Estimates, from a fitted model

Columns: ML-estimated shear modulus [GPa]; ML-estimated volume per atom [Å³]; ML-estimated Youngs modulus [GPa]; ML-estimated thermal conductivity [W/m·K]
LuCrOsO5: 80 11.28 207 3.6
TaC0.594N0.396: 198 10.83 478 46
AgCl0.7I0.3: 6.4 24.6 17.6 0.27
Ti3CoC2: 105 11.64 267 20
AlSbPtSe6: 21.8 23.5 54 2.6
NaGaMo2O8: 26.3 14.33 68 2.5
SiS1.92Se0.08: 9.2 24.8 23.4 4.7
Immm Sr3W2O7: 73 13.60 185 8
Nd3SbO7: 77 14.19 194 1.8
cubic Au0.4Cl0.6 (Fm-3m, no. 225): 5.8 25.6 15.4 0.9
Ti2CSe: 108 13.44 264 21
Te2Mn2Rh: 25.3 21.5 67 4.0
Rb2N: 6.8 33.1 17.7 1.3
Al1.1Pt3Au0.18C1.62: 58 13.08 154 10
Ni0.513Co2.3881Cu0.0739O4: 64 9.48 172 8
tetragonal TaVFe2O8 (P42/mnm, no. 136): 65 11.52 173 4.0